# Machine-learning estimates for materials that may not exist (not calculations)

formula & space group & method & plasma frequency [eV] \\
\hline
CaSn4Pd5Rh & Cmcm & ML-r2SCAN meta-GGA & 3.78 \\